formula  symmetry  functional  C11 [GPa]
Ti<sub>3</sub>Ni<sub>4</sub>GeTe<sub>6</sub>S<sub>2</sub>  R-3m, No. 166  ML-r²SCAN+rVV10  112
HfTa<sub>3</sub>NbAsC<sub>2</sub>  P-6m2, No. 187  ML-r²SCAN+rVV10  392
TiTaO  P3m1, No. 156  ML-r2SCAN  357
CeGd<sub>3</sub>B<sub>2</sub>  P2<sub>1</sub>2<sub>1</sub>2, No. 18  ML-r2SCAN  96
Sr<sub>2</sub>In<sub>5</sub>  P4/mbm, No. 127  ML-r2SCAN  61
Ta<sub>2</sub>W<sub>3</sub>Sn  P4/nmm, No. 129  ML-r²SCAN+rVV10  382
Sc<sub>6</sub>Ti<sub>3</sub>Sn<sub>2</sub>P<sub>10</sub>  Pm, No. 6  ML-r2SCAN  170
Ca<sub>20</sub>La<sub>10</sub>As<sub>6</sub>P<sub>9</sub>O<sub>10</sub>  Imm2, No. 44  ML-r2SCAN  134
Ca<sub>3</sub>PtGe  P2<sub>1</sub>/m, No. 11  ML-r2SCAN  72
Tm<sub>2</sub>NiSi<sub>3</sub>  Fmmm, No. 69  ML-r2SCAN  252
Tb<sub>2</sub>Cu(MoO<sub>4</sub>)<sub>2</sub>(OH)<sub>4</sub>  P2<sub>1</sub>/c, No. 14  ML-r2SCAN  138
Mg<sub>3</sub>Ni<sub>4</sub>Sn<sub>2</sub>Si<sub>2</sub>  Immm, No. 71  ML-r2SCAN  171
Pt<sub>6</sub>Si<sub>5</sub>  P2<sub>1</sub>/m, No. 11  ML-r2SCAN  305
Mg<sub>2</sub>PdPt  P2<sub>1</sub>/m, No. 11  ML-r2SCAN  174
Cs<sub>3</sub>Ca<sub>3</sub>TaV<sub>2</sub>S<sub>12</sub>  Pnma, No. 62  ML-r²SCAN+rVV10  46
RhGa<sub>5</sub>Al<sub>6</sub>  Cmmm, No. 65  ML-r2SCAN  133